amorphous SiO2/HfO2 with an oxide layer of 50% Al and 50% Mg by ML-r2SCAN (remark: a learned potential made the glass; this method failed a lab check; the HfO2 is largely crystalline) -> threshold voltage shift -0.129 V